Machine-learned estimates follow: all values approximate what the named method would give, and none is a calculation or measurement. Some random noise has been added.

The estimated r2SCAN meta-GGA prediction for the best-site segregation energy (interface minus semiconductor interior) of Pt$_{3}$Si on SiGe(001) with a single nickel interstitial at the interface (remark: an idealized interface) is about -1.1 eV.
For a single manganese interstitial placed at the TiCu$_{2}$Al-on-Si(111) interface (remark: an idealized interface), the solute segregation energy (energy with the dopant at its preferred interface site less that with it in the semiconductor) expected from estimated r2SCAN meta-GGA is about -2.4 eV.
The estimated r2SCAN meta-GGA data give the segregation energy (best interface site versus semiconductor bulk, negative values favour pile-up) for the S_Si substitutional defect placed at the Mg$_{2}$La-on-Si(111) interface (remark: an idealized interface) as -3.2 eV.
The segregation energy per dopant atom for the Ti_i defect at the interface between Er$_{5}$Si$_{3}$ and Si(111) (remark: an idealized interface), according to estimated r2SCAN meta-GGA, is -1.5 eV.
Estimated r2SCAN meta-GGA segregation energy per atom (most stable interface position minus a position inside the semiconductor) for the Mo/SiGe(001) interface with substitutional bismuth on the Si site (remark: an idealized interface): about -1.2 eV.
In the estimated r2SCAN meta-GGA description of a single fluorine interstitial at the junction of Mo$_{3}$Ge and Ge(001) (remark: an idealized interface), the best-site segregation energy is about -1.07 eV.
Checked the estimated r2SCAN meta-GGA best-site segregation energy (interface minus semiconductor interior) for tellurium occupying one Si site placed at the Pt$_{3}$Ga-on-Si(001) interface (remark: an idealized interface) and got about -1.6 eV.
In estimated r2SCAN meta-GGA, the interfacial segregation energy associated with an interstitial sodium atom located at the Ge(111)/RhO$_{2}$ boundary (remark: an idealized interface) is -2.0 eV.
Property: energy of segregation (dopant at the optimal interface site minus dopant in the semiconductor); system: the boron-on-Si substitution at the interface between Nb$_{3}$Ge and SiGe(110) (remark: an idealized interface); estimated r2SCAN meta-GGA value: -0.78 eV.
Here the segregation energy per atom (most stable interface position minus a position inside the semiconductor) for indium on the Ge sublattice at the buried interface of Pt$_{2}$Ge-covered Ge(111) (remark: an idealized interface) is given by estimated r2SCAN meta-GGA as -0.7 eV.
The estimated r2SCAN meta-GGA number for the interfacial segregation energy (energy at the preferred interface site, taking the semiconductor interior as zero) of the Nb_i defect in the interfacial region of Mo$_{2}$C/Si(110) (remark: an idealized interface) is -2.07 eV.
In the case of the YGe/SiGe(001) interface with the Zn_i defect (remark: an idealized interface), the segregation energy from estimated r2SCAN meta-GGA is -1.8 eV.
With estimated r2SCAN meta-GGA, the energy of segregation (dopant at the optimal interface site minus dopant in the semiconductor) for one sulfur atom in place of a host Si atom at the plane of contact between ZrW$_{2}$ and Si(111) (remark: an idealized interface) is -2.4 eV.
The estimated r2SCAN meta-GGA data give the dopant segregation energy (best interface site relative to the semiconductor interior, negative if the interface is preferred) for zinc substituting for Si at the SiGe(110) face beneath a layer of Ba (remark: an idealized interface) as about -1.4 eV.
For the segregation energy (dopant energy at the best interface site minus that inside the semiconductor) of sulfur on a host lattice site placed at the EuSi$_{2}$-on-SiGe(001) interface (remark: an idealized interface), estimated r2SCAN meta-GGA yields about -1.3 eV.
Evaluating the solute segregation energy (energy with the dopant at its preferred interface site less that with it in the semiconductor) for the CoSi$_{2}$/Ge(111) heterointerface hosting substitutional gallium (remark: an idealized interface) with estimated r2SCAN meta-GGA gives about -0.17 eV.
[estimated r2SCAN meta-GGA] The segregation energy (final minus initial energy as the dopant leaves the semiconductor interior for the best interface site) for an interface between Y$_{5}$Si$_{3}$ (Mn5Si3 type) and Ge(001) containing substitutional carbon (remark: an idealized interface) is about -1.4 eV.
Method: estimated r2SCAN meta-GGA; property: segregation energy (best interface site versus semiconductor bulk, negative values favour pile-up); structure: an interface between Y and Ge(001) containing silicon occupying one Ge site (remark: an idealized interface); value: -0.3 eV.
